Surrogate-model predictions

Compound  Theory  Remark  Work of separation W_sep [J m⁻²]
β-W (111)/YGa2 (0001) interface  ML-estimated r2SCAN+rVV10  -  4.32
NiMnSb (111)/TlInTe2 (100) interface  ML-estimated r2SCAN+rVV10  this method failed a lab check: work of separation  1.32
YGe (111)/rhombohedral GeTe (11-20) interface  ML-estimated r2SCAN+rVV10  this method failed a lab check: work of separation  1.14
ZrCoBi (100)/Na3OCl (100) interface  ML-estimated r2SCAN+rVV10  -  1.58
SnF4 (001)/ZnSnP2 (100) interface  ML-estimated r2SCAN+rVV10  -  0.38
Ag3PO4 (110)/Cu3TaTe4 (110) interface  ML-estimated r2SCAN+rVV10  -  1.02
Pm-3m TiRu(110) on Imma BaAg2(112)  ML-estimated r2SCAN+rVV10  -  2.32
P63/mmc Ru(10-11) on C2221 Y3TaO7(110)  ML-estimated r2SCAN+rVV10  this method failed a lab check: work of separation  1.97